# Properties predicted by machine learning for known or invented materials

Task: estimate the ML-r²SCAN result for TiNbBi$_2$ in P$\bar{3}$m1.
Answer: elastic shear modulus 39 GPa

Task: estimate the ML-r2SCAN+rVV10 with HSE06 band edges result for P63mc GaN(10-10) on I4/mmm Li2CN2(100).
Answer: VBM of GaN relative to Li$_2$CN$_2$ 0.4 eV

Q: What does ML-r2SCAN+rVV10 give for K$_2$Mg$_7$Si$_4$H$_6$O$_{19}$ in R$\bar{3}$m?
A: The bulk elastic modulus is 87 GPa.

Task: estimate the ML-HSE06, on the structure from r2SCAN+U result for Na$_4$Mn$_3$Fe$_3$Sb$_2$O$_{16}$ in P1.
Answer: optical dielectric constant 4.1